A fitted model's guesses for real and hypothetical materials (not simulated directly).

We ran ML-DFT (r2SCAN) on Mg₃SnGe₂P₆ [I4̄2d] (at 300 kelvin) and found that its median free path of the heat carriers is 237 nm.
When LiCaAsO4 [Pnma] (at 300 K) is calculated with ML-DFT (r2SCAN), the median free path of the heat carriers is 13.9 nm.